Machine-learning estimates, not calculations

| Compound | Functional | Remark | Work of separation [J/m²] |
|---|---|---|---|
| CeO2(110) (Fm-3m) covered by Nb(110) (Im-3m) | surrogate r²SCAN+rVV10 | this method failed a lab check: work of separation | 2.7 |